Predictions of a model fitted to DFT (not simulated directly):

Zn2Cd3In3 (P-62m), (10-11) surface / ML-RPBE / γ_surf 0.25 J/m^2
Al0.1875In0.8125N/In0.25Al0.5625Ga0.1875N interface, pseudomorphic on GaN(0001) / ML-HSE06 + spin-orbit coupling (remark: this method failed a lab check) / conduction band lineup (In0.25Al0.5625Ga0.1875N measured from Al0.1875In0.8125N) 1.06 eV
IrF3 (No. 167), iron dopant on an iridium site (Fe_Ir), optimal growth conditions for forming the defect / ML-r²SCAN with HSE06 band edges (remark: further charges may be stable) / defect formation energy with EF halfway between the VBM and CBM 0.09 eV
HfPtSn (No. 216) / ML-r²SCAN / static dielectric constant 19.0
Cr2Be3 (No. 63), (150) slab / ML-r²SCAN / γ_surf 2.78 J/m^2
CsKS (No. 62), vacancy on the sulfur sublattice (V_S) / ML-r²SCAN+rVV10 with HSE06 band edges (remark: further charges may be stable) / donor level (1+/0) above Ev 2.60 eV
Sr2NbIn16Ru2 (P-42m) / ML-r²SCAN / bare plasma frequency ωpl 2.70 eV
bismuth scandate (010) (Cc) on top of Ta3B2(100) (P4/mbm) / ML-r²SCAN+rVV10 (remark: this method failed a lab check) / work of separation (WoS) 3.72 J/m^2